Estimated by a model fitted to DFT

D03 Fe3Al (111) covered by hexagonal ScTe (10-13) by surrogate r2SCAN+rVV10 -> work of separation per unit area 2.52 J/m²
ε-Cu15Si4 (100) covered by orthorhombic Pd2B (010) by surrogate r2SCAN+rVV10 -> work of separation per unit area 2.91 J/m²
rhombohedral ZnTiO3 (10-14) covered by tetragonal ZrO2 (100) by surrogate r2SCAN+rVV10 -> work of separation per unit area 1.97 J/m²
I4/m Zr5Te4(100) on Pm-3m NdHg(110) by surrogate r2SCAN+rVV10 -> work of separation per unit area 1.29 J/m²
P63/mmc MnBi(10-10) on Fm-3m LaBi(100) by surrogate r2SCAN+rVV10 -> work of separation per unit area 0.8 J/m²
I4/mcm V5Si3(110) on Pnnm RuSb2(101) by surrogate r2SCAN+rVV10 (remark: this method failed a lab check: work of separation) -> work of separation per unit area 3.33 J/m²
K (110) in contact with Al-terminated γ-LiAlO2-structured LiAlO2 (101) by surrogate r2SCAN+rVV10 (remark: this method failed a lab check: a work of adhesion's change between two substrates) -> interface separation energy 0.9 J/m²
cubic CoGa (111) covered by cubic LuMg (111) by surrogate r2SCAN+rVV10 -> work of separation per unit area 3.86 J/m²
FeB-type ZrGe (110) covered by tetragonal Ta2B (001) by surrogate r2SCAN+rVV10 -> work of separation per unit area 3.22 J/m²
cubic Xe (100) covered by cubic KCl (100) by surrogate r2SCAN+rVV10 -> work of separation per unit area 0.12 J/m²
P-62m Pd2Ge(10-10) on P63/mmc InGaO3(10-12) by surrogate r2SCAN+rVV10 (remark: this method failed a lab check: work of separation) -> work of separation per unit area 1.95 J/m²
P6/mmm ThNi2(0001) on Pnma BaCl2(001) by surrogate r2SCAN+rVV10 (remark: this method failed a lab check: work of separation) -> work of separation per unit area 0.65 J/m²